YAs3O9 (Cc) by ML-DFT-r2SCAN → bulk over shear modulus 1.43
trigonal La3GaNi3Ge3Au (P321) by ML-DFT-r2SCAN → volume 20.1 Å³/atom
rhombohedral Nb4Li2O11 (R3c) by ML-DFT-r2SCAN → predicted gap slope with log volume -1.28 eV
monoclinic Nb3Ga2Br9 (C2/m), V(Br), in the growth that favours it most by ML-r2SCAN+rVV10 with HSE06 band edges (remark: further charges may be stable) → formation energy with Fermi level at valence band top (charge +1) 0.88 eV